compound; space group; system; method; result
Bi4SnS7; P-3m1; at 300 K; ML-r²SCAN+rVV10; lattice thermal conductivity without isotope scattering 1.63 W/(m·K)
Mg4Zn5Ge3P10; C2/c; temperature: 300; ML-DFT (r2SCAN); isotopically pure average lattice thermal conductivity at 300 K (r2SCAN, BTE) 3.6 W/(m·K)
CuCoO2; R-3m, no. 166; -; ML-DFT (r2SCAN); isotopically pure average lattice thermal conductivity at 300 K (r2SCAN, BTE) 127 W/(m·K)
BaLa8O14; Pbam, no. 55; at T = 300 K; ML-DFT (r2SCAN); lattice thermal conductivity without isotope scattering 1.99 W/(m·K)
Ta8AlSb4Rh8Au3; P-1, no. 2; at T = 300 K; ML-DFT (r2SCAN); lattice thermal conductivity without isotope scattering 7.2 W/(m·K)
Ga3Hg2Te2S3; P-1, no. 2; at T = 300 K; ML-DFT (r2SCAN); lattice thermal conductivity without isotope scattering 0.76 W/(m·K)
AgCo5O8; F-43m, no. 216; at T = 300 K; ML-DFT (r2SCAN); lattice thermal conductivity without isotope scattering 12.1 W/(m·K)
BaB2As2; P2/m, no. 10; -; ML-DFT (r2SCAN); isotopically pure average lattice thermal conductivity at 300 K (r2SCAN, BTE) 3.8 W/(m·K)
Rb2Zn5N4; P-31m, no. 162; -; ML-DFT (r2SCAN); isotopically pure average lattice thermal conductivity at 300 K (r2SCAN, BTE) 3.5 W/(m·K)
Ca2MgS3; P-3m1, no. 164; at T = 300 K; ML-DFT (r2SCAN); lattice thermal conductivity without isotope scattering 7.9 W/(m·K)
FrCs3Rb7Au11; P-3m1; temperature: 300; ML-DFT (r2SCAN); isotopically pure average lattice thermal conductivity at 300 K (r2SCAN, BTE) 0.314 W/(m·K)
BeZnSn2As4; I-4, no. 82; at T = 300 K; ML-r²SCAN+rVV10; lattice thermal conductivity without isotope scattering 19.9 W/(m·K)
SrAg2SnTe4; Ama2, no. 40; at T = 300 K; ML-DFT (r2SCAN); lattice thermal conductivity without isotope scattering 0.37 W/(m·K)
Sr6Zn2NiMo3O18; P6_3/m, no. 176; at T = 300 K; ML-r²SCAN+U; lattice thermal conductivity without isotope scattering 1.46 W/(m·K)
BaNi2(SbO4)2; R-3; at 300 K; ML-r²SCAN+U; lattice thermal conductivity without isotope scattering 4.5 W/(m·K)
thulium(III) telluride; R-3c, no. 167; at T = 300 K; ML-DFT (r2SCAN); lattice thermal conductivity without isotope scattering 2.88 W/(m·K)